These calculated values have been blurred a little, so none is exact.

For Ru migration by the interstitial mechanism in Y3Al5O12 (Ia-3d, garnet, charge +4, unpaired electrons: 2) (remark: In r2SCAN a form with the displaced host atom further from the guest, or the host further rearranged, lies up to 0.2 eV below the lowest compact form), we find the approximate r2SCAN migration barrier in all three dimensions to be 1.41 eV.
Modelling P for Ge in plane 2 (site 3, with 1 Ge and 3 Si as neighbours) at a contact of amorphous Ti0.33(Si,Ge)0.67 on Si0.5Ge0.5, sample 3 with approximate r2SCAN (Ansatz, on VASP's structure), one finds that the segregation energy relative to the bulk is about -0.58 eV.
Question: For scandium sitting on gallium or indium sites where the In0.5Ga0.5P layer meets the underlying GaAs(001) (areal density 1.56 × 10¹⁴ cm⁻²), what is the E_seg (relative to bulk GaAs) in approximate r2SCAN? Answer: -0.42 eV.
Modelling a C_i-Bi_Si pair in c-Si (remark: the host may rearrange around Bi_Si–C_i(0)) with approximate HSE06, one finds that the E_bind (neutral defects, energy cost of separating the pair) is 0.7 eV.
The approximate r2SCAN+rVV10 number for the W_sep of C2/m As2Te3(201) on F-43m InP(110) is 0.15 J m⁻².
The rigid work of separation for monolayer ZrSe2 on Pt(110) (remark: the sheet didn't stay whole), according to approximate r2SCAN+rVV10, is 2.15 J m⁻².
If approximate r2SCAN+rVV10 with HSE06 band edges is used for R-3c FeBO3(0001) on P-3m1 HfS2(0001), the resulting valence band offset of FeBO3 with respect to HfS2 is -1.50 eV.
We report the approximate HSE06 migration barrier in all three dimensions for As hopping between interstitial positions in InP (F-43m, zinc-blende, charge state +1) (remark: The lowest form's or the saddle's largest moves, in the smaller cell and then in HSE06, add up to over 0.8 Å, so HSE06's value is less sure) as 0.68 eV.
For reference, the approximate r2SCAN segregation energy from bulk Ge for substitutional C on Ge or Si sites at the Ge/Si0.25Ge0.75(001) interface (areal density 0.79 × 10¹⁴ cm⁻²) (remark: the alloy is an ordered stand-in) is -0.17 eV.
The short answer is that the approximate r2SCAN E_m in the (0 0 1) plane for Ni hopping between interstitial positions in BeO (P6_3mc, wurtzite, charge state 0) is 0.28 eV.
Evaluating the change in band lineup (Al0.5Ga0.5As minus GaAs) for indium sitting on aluminum or gallium sites where the Al0.5Ga0.5As layer meets the underlying GaAs(001) (areal density 1.56 × 10¹⁴ cm⁻²) with approximate r2SCAN gives about 0.03 eV.
Next is N solute in Ru at 400 K, where approximate r2SCAN puts the GB segregation energy at the energetically preferred site at about -2.0 eV.
